A fitted model's guesses (not simulated directly).

[ML-DFT (r2SCAN)] Sr7AsO2(O2)7 in Cm, (010) surface: ionization potential (IP) = 4.21 eV